ML-r²SCAN gives ordered K1.5Na0.5MoO4 (C2/c) a distance to the next valence band of 0.001 eV.

ML-r2SCAN+rVV10 predicts that Rb3Dy3HfS8 (R-3m) has a distance to the next valence band of 0.000 eV.

ML-r2SCAN+rVV10 predicts that Mo3As2Se7Br10 (P-1) has a distance to the next valence band of 0.010 eV.

ML-r2SCAN+rVV10 predicts that NaKPbF4 (P-1) has a distance to the next valence band of 0.133 eV.

ML-r2SCAN+rVV10 gives AgIrSnS3 (P21/m) a distance to the next valence band of 0.460 eV.

ML-r²SCAN gives KTlSnF6 (P-31c) a distance to the next valence band of 0.208 eV.

ML-r²SCAN predicts that Cu4AlP8 (I41/a) has a distance to the next valence band of 0.006 eV.

ML-r2SCAN+rVV10 predicts that FrNaAl2Cl8 (R-3) has a distance to the next valence band of 0.000 eV.

ML-r2SCAN+rVV10 gives Cs2RbAlAs2 (Ibam) a distance to the next valence band of 0.326 eV.

ML-r²SCAN predicts that Ba2YAsO6 (C2/m) has a distance to the next valence band of 0.009 eV.

ML-r2SCAN+rVV10 predicts that Na2ZrPoIBr8 (C2/m) has a distance to the next valence band of 0.299 eV.

ML-r²SCAN predicts that MgSeO4 (magnesium selenate) (P2/c) has a distance to the next valence band of 0.032 eV.

ML-r²SCAN predicts that Ca3Sc2O6 (I4/mmm) has a distance to the next valence band of 0.208 eV.

ML-r2SCAN+U predicts that Ni2Mo3O8 (Pmmn) has a distance to the next valence band of 0.008 eV.

ML-r²SCAN gives RbPHO3 (C2/m) a distance to the next valence band of 0.010 eV.

ML-r²SCAN predicts that LiCd4Ge5O14(OH) (P-1) has a distance to the next valence band of 0.007 eV.

ML-r²SCAN gives TlAsP2S7 (P21/c) a distance to the next valence band of 0.000 eV.

ML-r²SCAN predicts that LiWSbO6 (Pbcn) has a distance to the next valence band of 0.000 eV.

ML-r2SCAN+rVV10 predicts that Lu2CI2 (P-3m1) has a distance to the next valence band of 0.000 eV.

ML-r²SCAN predicts that Cs2Ac2Ti3O10 (I4/mmm) has a distance to the next valence band of 0.000 eV.

ML-r²SCAN predicts that RaHg3F8 (Cmm2) has a distance to the next valence band of 0.006 eV.

ML-r2SCAN+rVV10 predicts that N15H15F3O (P21) has a distance to the next valence band of 0.004 eV.

ML-r²SCAN gives AgCaAlF6 (P-31c) a distance to the next valence band of 0.000 eV.

ML-r²SCAN predicts that Rb3Co(SN)6 (P21/c) has a distance to the next valence band of 0.001 eV.